Surrogate-model predictions

Task: estimate the ML-hybrid DFT (HSE06) result for the Ba–N complex (Ba(Hf)–N(i)) in monoclinic hafnium(IV) oxide (P21/c, No. 14) (remark: shallow levels aren't counted).
Answer: (−3/−5) CTL above the VBM 4.17 eV